Properties predicted by machine learning for known or invented materials:

ML-r2SCAN meta-GGA gives Ag2AuZn8 (space group C2/m) an intraband plasma frequency of 7.5 eV. ML-r2SCAN meta-GGA gives Sr2Ag5Ga2 (space group P4/mmm) an intraband plasma frequency of 5.0 eV. ML-r2SCAN meta-GGA predicts that Sr3CaGe8 (space group R32) has an intraband plasma frequency of 0.9 eV. ML-r2SCAN+rVV10 gives MnZnSb2 (space group P21/c) an intraband plasma frequency of 1.9 eV. ML-r2SCAN meta-GGA predicts that Ir3Pb (space group P6_3/m) has an intraband plasma frequency of 3.1 eV. ML-r2SCAN meta-GGA gives Mg3HfW2N6 (space group C2/m) an intraband plasma frequency of 1.8 eV. ML-r2SCAN meta-GGA gives Li4Zr18Ir3Pd3Se3 (space group Fmm2) an intraband plasma frequency of 2.0 eV. ML-r2SCAN meta-GGA gives MgFePd14 (space group P4/mmm) an intraband plasma frequency of 4.9 eV. ML-r2SCAN meta-GGA predicts that Y2Zr2Te2PC (space group P4/mmm) has an intraband plasma frequency of 3.4 eV. ML-r2SCAN meta-GGA gives TaRuIrGe (space group I-4m2) an intraband plasma frequency of 2.9 eV. ML-r2SCAN meta-GGA gives SrScAu2Al2 (space group P-3m1) an intraband plasma frequency of 4.1 eV. ML-r2SCAN meta-GGA predicts that Ca2Ir (space group Pnma) has an intraband plasma frequency of 2.6 eV. ML-r2SCAN meta-GGA predicts that LaPtZnGe2 (space group I-4m2) has an intraband plasma frequency of 4.3 eV. ML-r2SCAN meta-GGA predicts that Ta2Au3 (space group I4/mmm) has an intraband plasma frequency of 5.0 eV. ML-r2SCAN meta-GGA gives SrPd2SiSb (space group P4/nmm) an intraband plasma frequency of 4.8 eV. ML-r2SCAN meta-GGA gives Ni2Hg4Pd3Pt40Rh6 (space group C2/m) an intraband plasma frequency of 3.6 eV. ML-r2SCAN meta-GGA gives Pt3Sn2Bi (space group P21/m) an intraband plasma frequency of 5.0 eV. ML-r2SCAN meta-GGA predicts that Ca4La6Co4Ge11 (space group Ibca) has an intraband plasma frequency of 1.3 eV. ML-r2SCAN meta-GGA gives La6Zn4Si8Pt4Rh (space group Immm) an intraband plasma frequency of 2.8 eV. ML-r2SCAN meta-GGA predicts that Ca3RhCu (space group Pmmn) has an intraband plasma frequency of 3.2 eV. ML-r2SCAN meta-GGA gives Ba5Ca18Hf12Mg30 (space group P6/mmm) an intraband plasma frequency of 1.7 eV. ML-r2SCAN meta-GGA gives Ba2SrMg18In6 (space group P-62m) an intraband plasma frequency of 3.2 eV. ML-r2SCAN meta-GGA predicts that Lu4AlIn3Pt4 (space group P-62m) has an intraband plasma frequency of 3.7 eV. ML-r2SCAN meta-GGA predicts that CoV3Ga2 (space group C2/m) has an intraband plasma frequency of 2.0 eV. ML-r2SCAN meta-GGA predicts that HfGe3Bi2S2 (space group P3m1) has an intraband plasma frequency of 2.4 eV. ML-r2SCAN meta-GGA gives Ba2Ca4MgSi8Pd8 (space group C2/c) an intraband plasma frequency of 3.2 eV. ML-r2SCAN meta-GGA predicts that LaRhZn3 (space group P4/nmm) has an intraband plasma frequency of 3.7 eV. ML-r2SCAN meta-GGA predicts that Na8CoHg2Te2F13 (space group R-3m) has an intraband plasma frequency of 1.3 eV. ML-r2SCAN meta-GGA predicts that La5Y2Al8Cu4Ag6 (space group P4) has an intraband plasma frequency of 3.0 eV. ML-r2SCAN meta-GGA predicts that Ba3PbO32 (space group I4/m) has an intraband plasma frequency of 0.7 eV. ML-r2SCAN meta-GGA gives Ca2GaCoRu (space group P1) an intraband plasma frequency of 2.4 eV. ML-r2SCAN meta-GGA gives LaRh2Ge2 (space group P3m1) an intraband plasma frequency of 4.0 eV.